Surrogate-model predictions

{"compound": "HfO2", "space_group": "Pca21", "system": "Lu on Hf's site next to Sr on Hf's site", "method": "ML-predicted HSE", "binding energy (positive if they attract) (between neutral defects) [eV]": 0.54}
{"compound": "4H-SiC", "space_group": "#186", "system": "Se-Cr pair (Se_C–Cr_i)", "method": "ML-predicted HSE", "binding energy (positive if they attract) (Fermi level at the valence band's top) [eV]": -1.74}